Surrogate-model predictions

Within ML-r2SCAN+rVV10, InGaN₂ (010) (Pmc2₁) [wurtzite (10-10)] on top of BiO₂ (100) (C2/c) is found to have a work of separation of 1.2 J/m2. Cu (111)/tetragonal zirconia-structured ZrO₂ (001) was studied in ML-r2SCAN+rVV10 (remark: this method failed a lab check: a work of adhesion's change between two substrates), where its work of separation equals 0.9 J/m2. TiIr₃ (100) (Pm3̄m) on top of TiGa₃ (001) (I4/mmm) was studied in ML-r2SCAN+rVV10, where its work of separation equals 5.9 J/m2. Pm-3m YPt3(100) on C2/m As2Te3(100) was studied in ML-r2SCAN+rVV10 (remark: this method failed a lab check: work of separation), where its work of separation equals 2.3 J/m2. Within ML-r2SCAN+rVV10, P-6m2 WC(10-10) on Pm-3m RbCaF3(100) (remark: this method failed a lab check: work of separation) is found to have a work of separation of 0.4 J/m2. Within ML-r2SCAN+rVV10, CuAu (101)/Mo-terminated Mo₃Si (110) (remark: this method has passed no lab check, and failed one on pairs that react) is found to have a work of separation of 3.4 J/m2. Within ML-r2SCAN+rVV10, Ag (001)/Pd₂Si (101̄1) (remark: this method has passed no lab check, and failed one on pairs that react) is found to have a work of separation of 2.1 J/m2. Within ML-r2SCAN+rVV10, SrTl (100) (Pm3̄m) on top of BaTiO₃ (100) (P4mm) (remark: this method failed a lab check: work of separation) is found to have a work of separation of 2.8 J/m2.